Estimated by a model fitted to DFT

Cmcm YGe3 (001) grown on R-3m RbTbS2 (0001) was studied in surrogate r2SCAN+rVV10 (remark: this method failed a lab check: work of separation), where its work of separation per unit area equals 0.3 J m⁻². Within surrogate r2SCAN+rVV10, R-3m CdCl2 (0001) grown on Fd-3m Ge (100) is found to have a work of separation per unit area of 0.2 J m⁻². Pmn2_1 AgCd2GaS4 (100) grown on P6_3mc CdSe (10-10) was studied in surrogate r2SCAN+rVV10, where its work of separation per unit area equals 0.5 J m⁻². Fm-3m Ag (100) grown on Fd-3m YIr2 (111) was studied in surrogate r2SCAN+rVV10, where its work of separation per unit area equals 2.5 J m⁻². Within surrogate r2SCAN+rVV10, Cmcm CsCuO (100) grown on Fm-3m BaTe (100) is found to have a work of separation per unit area of 0.5 J m⁻². Pm-3m Ti3InN (110) grown on Fm-3m PbS (110) was studied in surrogate r2SCAN+rVV10 (remark: this method failed a lab check: work of separation), where its work of separation per unit area equals 2.9 J m⁻². P4_2/mnm IrO2 (100) grown on P4/mmm MnIr (112) was studied in surrogate r2SCAN+rVV10, where its work of separation per unit area equals 3.5 J m⁻². Pnma IrSi (010) grown on Pm-3m VIr3 (110) was studied in surrogate r2SCAN+rVV10, where its work of separation per unit area equals 4.4 J m⁻². Within surrogate r2SCAN+rVV10, P6_3mc ZnO (0001)A grown on 4H SiC (0001)A is found to have a work of separation per unit area of 5.2 J m⁻². Within surrogate r2SCAN+rVV10, I41md NbP(001) on I-4 Ti3Ge(110) is found to have a work of separation per unit area of 3.8 J m⁻². Within surrogate r2SCAN+rVV10, R32 Ni3S2(10-11) on Pnnm In4Se3(010) (remark: this method failed a lab check: work of separation) is found to have a work of separation per unit area of 0.6 J m⁻². R-3m Y2C(10-14) on Fd-3m ZrW2(110) was studied in surrogate r2SCAN+rVV10, where its work of separation per unit area equals 3.1 J m⁻². Within surrogate r2SCAN+rVV10, P-31c Ti6O (0001) grown on Fm-3m SrO (100) (remark: this method failed a lab check: work of separation) is found to have a work of separation per unit area of 1.3 J m⁻². Pm-3n Cr3Si (100) grown on Pa-3 ZnSe2 (100) was studied in surrogate r2SCAN+rVV10 (remark: this method failed a lab check: work of separation), where its work of separation per unit area equals 3.3 J m⁻². Within surrogate r2SCAN+rVV10, P6_3/mmc Cd (0001) grown on P4/mbm Nb3B2 (100) is found to have a work of separation per unit area of 2.3 J m⁻². Within surrogate r2SCAN+rVV10, Fm-3m ZrN (100) grown on P4/nmm BiOF (001) (remark: this method failed a lab check: work of separation) is found to have a work of separation per unit area of 1.2 J m⁻².